magnesium oxide in R3̄m, (011̄8) face by ML-r2SCAN+rVV10 → surface energy 1.65 J/m²
TiGa2Sn2 in P2, (001) surface by ML-r2SCAN meta-GGA → surface energy 0.75 J/m²
ZnBeTe₂ in P4̄m2, (112) face by ML-r2SCAN meta-GGA → surface energy 0.36 J/m²
BaTeSe₃ in Pnma, (100) face by ML-r2SCAN+rVV10 → surface energy 0.37 J/m²